Values estimated by a neural network

1. Ag10 O13 Si4 (space group P$\bar{1}$), C substituting for O (C$_\text{O}$): ML-hybrid DFT (HSE06) (remark: further charges may be stable) (+1/0) charge transition level above the VBM 0.55 eV
2. melt-quenched amorphous ZrO$_{2}$-WO$_{3}$-La$_{2}$O$_{3}$ (31.1 mol% WO$_{3}$ and 3.6 mol% La$_{2}$O$_{3}$, balance ZrO$_{2}$): ML-r2SCAN+rVV10 (remark: a learned potential made the glass) gravimetric density 5.87 g/cc
3. W(110) bonded to SnO$_{2}$(101) (rutile structure): ML-r2SCAN+rVV10 with HSE06 band edges electron Schottky barrier -0.28 eV
4. Ga3TiO6 (space group Cmcm), O vacancy, in the growth that favours it most: ML-r2SCAN with HSE06 band edges (remark: further charges may be stable) ΔH$_{f}$ (E$_{F}$ = E$_{VBM}$ + E$_{g}$/2) 1.45 eV